Machine-learning estimates, not calculations

Formula, Space group, System, Method, Result
4H-SiC, -, Al substituting for C paired with Te substituting for C, estimated HSE, E_bind for Fermi energy at the conduction band edge (positive means attraction) 0.32 eV
β-Ga₂O₃, C2/m, S substituting for O paired with C in an interstitial position, ML-estimated HSE, E_bind for S(O)•• + Cᵢ•• ⇌ (S(O)-Cᵢ)•••• (positive means attraction) -0.7 eV
m-HfO₂, -, As substituting for Hf paired with Ca substituting for Hf, ML-predicted HSE, E_bind for As(Hf)′ + Ca(Hf)′′ ⇌ (As(Hf)-Ca(Hf))′′′ (positive means attraction) -0.07 eV
α-Al2O3, R-3c, Sc on Al's site next to interstitial Li, estimated HSE, E_bind for neutral pair from neutral constituents (positive means attraction) 1.11 eV
diamond cubic Si, Fd-3m, Cl on Si's site next to Te on Si's site, ML-predicted HSE, E_bind for Cl(Si)• + Te(Si)• ⇌ (Cl(Si)-Te(Si))•• (positive means attraction) 1.79 eV
ZnGaInO₄, P2/m, "I substituting for O paired with Ta substituting for Zn, ordered alloy", surrogate HSE, E_bind for I(O)• + Ta(Zn)••• ⇌ (I(O)-Ta(Zn))•••• (positive means attraction) -1.04 eV
beta-Si₃N₄, -, Hf substituting for Si paired with Y substituting for Si, estimated HSE, E_bind for Fermi energy at the valence band edge (positive means attraction) 0.39 eV
Ge-I, -, N in an interstitial position paired with O in an interstitial position, ML-HSE, E_bind for Nᵢ′ + Oᵢ× ⇌ (Nᵢ-Oᵢ)′ (positive means attraction) 0.93 eV
wurtzite GaN, -, Co in an interstitial position paired with the N self-interstitial, ML-predicted HSE, E_bind for neutral pair from neutral constituents (positive means attraction) 2.16 eV
C, Fd3̄m, Ag at a substitutional site paired with Ti at a substitutional site, estimated HSE, E_bind for neutral pair from neutral constituents (positive means attraction) 4.13 eV
2H-MoS₂, P6₃/mmc, Y substituting for Mo paired with a Mo vacancy, surrogate HSE, E_bind for Y(Mo)′ + V(Mo)× + h⁺ ⇌ (Y(Mo)-V(Mo))× (positive means attraction) 1.59 eV
zinc blende GaAs, F4̄3m, Mg substituting for Ga paired with Nb substituting for Ga, ML-estimated HSE, E_bind for Fermi energy at the conduction band edge (positive means attraction) 0.05 eV
monoclinic ZrO₂, P2₁/c, Al substituting for Zr paired with Ta substituting for Zr, surrogate HSE, E_bind for Al(Zr)• + Ta(Zr)• ⇌ (Al(Zr)-Ta(Zr))•• (positive means attraction) 0 eV
rutile TiO2, P42/mnm, P on O's site next to interstitial H, estimated HSE, E_bind for P(O)′ + Hᵢ• ⇌ (P(O)-Hᵢ)× (positive means attraction) 0.38 eV
hafnon (HfSiO₄), -, Sr substituting for Hf paired with an O vacancy, ML-HSE, E_bind for neutral pair from neutral constituents (positive means attraction) 6.77 eV
cubic Sc₂O₃, Ia3̄, Ag substituting for Sc paired with Sn substituting for Sc, ML-estimated HSE, E_bind for Ag(Sc)′′ + Sn(Sc)• ⇌ (Ag(Sc)-Sn(Sc))′ (positive means attraction) 0.63 eV
2H-WS₂, -, Ga substituting for S paired with Cu in an interstitial position, ML-predicted HSE, E_bind for neutral pair from neutral constituents (positive means attraction) 1.51 eV
quartz (SiO₂), P3₂21, Cd substituting for Si paired with P substituting for Si, surrogate HSE, E_bind for neutral pair from neutral constituents (positive means attraction) 6.36 eV
rhombohedral perovskite AlLaO₃, -, Hf substituting for Al paired with W substituting for La, ML-predicted HSE, E_bind for Fermi energy at the valence band edge (positive means attraction) -0.09 eV
w-AlN, -, Fe substituting for Al paired with Y substituting for Al, surrogate HSE, E_bind for neutral pair from neutral constituents (positive means attraction) 0.09 eV
tetragonal rutile SnO₂, -, Ca substituting for Sn paired with F substituting for O, ML-estimated HSE, E_bind for Fermi energy at the valence band edge (positive means attraction) 0.55 eV
sphalerite (ZnS), -, P substituting for Zn paired with Ti substituting for Zn, surrogate HSE, E_bind for Fermi energy at the conduction band edge (positive means attraction) 0.4 eV